| Crystal | Method | Remark | Interface separation energy [J/m²] |
|---|---|---|---|
| Ag2BaS2(10-11) (P-3m1) covered by TaAs(103) (I41md) | ML-r²SCAN+rVV10 | this method failed a lab check | 0.72 |
| TaAs(001) (I41md) covered by Ba3In2O6(001) (I4/mmm) | ML-r²SCAN+rVV10 | this method failed a lab check | 2.49 |
| Bi2TeO6(010) (Cmce) covered by Sn(100) (I41/amd) | ML-r²SCAN+rVV10 | this method failed a lab check | 1.30 |
| Pbcn Mo2C(101) on R-3m KHoS2(10-11), fit 2 | ML-r²SCAN+rVV10 | this method failed a lab check | 1.32 |
| Ir3Ge7(100) (Im-3m) covered by MnPd(110) (P4/mmm) | ML-r²SCAN+rVV10 | this method failed a lab check | 2.68 |
| Bi2S3(100) (Pnma) covered by BaHBr(101) (P4/nmm) | ML-r²SCAN+rVV10 | this method failed a lab check | 0.37 |
| I41/amd TiO2(112) on I4/mmm Sr2HfS4(001), fit 2 | ML-r²SCAN+rVV10 | this method failed a lab check | 0.73 |
| BiVO4(010) (Pbcn) covered by SrO(100) (Fm-3m) | ML-r²SCAN+rVV10 | this method failed a lab check | 0.73 |
| FeSn(0001) (P6/mmm) covered by Sn(110) (I41/amd) | ML-r²SCAN+rVV10 | this method failed a lab check | 2.13 |
| AlTi4N3(0001) (P63/mmc) covered by ScPd3(111) (Pm-3m) | ML-r²SCAN+rVV10 | this method failed a lab check | 4.60 |
| Bi12SiO20(100) (I23) covered by TiSi2(001) (Cmcm) | ML-r²SCAN+rVV10 | this method failed a lab check | 1.68 |
| Im-3m Ta(111) on Immm Na2PtO2(011) | ML-r²SCAN+rVV10 | this method failed a lab check | 2.04 |
| P-4m2 InGaSb2(100) [zincblende (110)] on Fm-3m Cu(100) | ML-r²SCAN+rVV10 | this method failed a lab check | 1.75 |
| Fm-3m LiF(100) on F-43m DyNiSb(100) | ML-r²SCAN+rVV10 | this method failed a lab check | 0.48 |
| Ca3WO6(10-1) (P21/c) covered by CdTe(110) (F-43m) | ML-r²SCAN+rVV10 | this method failed a lab check | 0.68 |
| Ru7B3(10-10) (P63mc) covered by Ba2PbO4(001) (I4/mmm), coincidence cell 2 | ML-r²SCAN+rVV10 | this method failed a lab check | 2.27 |
| Ta2B(101) (I4/mcm) covered by Li(100) (Im-3m), coincidence cell 4 | ML-r²SCAN+rVV10 | this method failed a lab check | 2.29 |
| HfO2(100) (P42/nmc) covered by Co2MnSi(110) (Fm-3m) | ML-r²SCAN+rVV10 | this method failed a lab check | 1.51 |
| SnO2(100) (P42/mnm) covered by AuSn(10-10) (P63/mmc) | ML-r²SCAN+rVV10 | this method failed a lab check | 0.85 |
| Ca2SnO4(010) (Pbam) covered by MoO2(010) (P21/c), coincidence cell 4 | ML-r²SCAN+rVV10 | this method failed a lab check | 1.59 |
| I-43d Bi4Ge3O12(100) on I-42m Zr3SnO8(001) | ML-r²SCAN+rVV10 | this method failed a lab check | 1.28 |
| C(110) (Fd-3m) covered by InP(100) (F-43m), coincidence cell 3 | ML-r²SCAN+rVV10 | this method failed a lab check | 2.72 |
| Cr(111) (Im-3m) covered by ThNi2(10-11) (P6/mmm) | ML-r²SCAN+rVV10 | this method failed a lab check | 3.58 |
| Au(111) (Fm-3m) covered by NaCl(100) (Fm-3m) | ML-r²SCAN+rVV10 | this method failed a lab check | 0.47 |